Estimates, from a fitted model

For each compound: ML-estimated bulk modulus [gigapascals]; ML-estimated mean atomic volume [Å³/atom]; ML-estimated T_m [K]; ML-estimated Debye θ [K]; ML-estimated Young's modulus [GPa]
Mn3H2Se4, 29.5, 20, 1003, 201, 34
CsSb4Te6, 27.9, 35, 867, 152, 39
CaDy2O4, 120, 14.0, 2396, 406, 160
LiPt3S6, 65, 18.2, 1187, 250, 77
Zn0.9Be0.1Te, 53, 27, 1405, 231, 64
CsZnF3, 43.3, 17.1, 991, 272, 58
Nb0.81Rh0.19, 201, 17.1, 2020, 322, 180
ErCo6Sn6 (P6/mmm), 132, 16.8, 1405, 369, 190
NaV(SeO3)2, 37.7, 13.6, 945, 335, 60
LaO0.68Se0.32, 104, 21, 2324, 294, 120
LaLiSb2, 54, 26, 1465, 249, 75
SiTaS, 132, 16.1, 1879, 405, 220
FeMg2 (P63/mmc), 61, 17.9, 1058, 388, 80
ReRuPdFe, 260, 13.7, 1851, 390, 320
BrCl6Ga, 7.3, 30, 267, 142, 11
Tb2Te2O7, 93, 14.8, 1595, 319, 100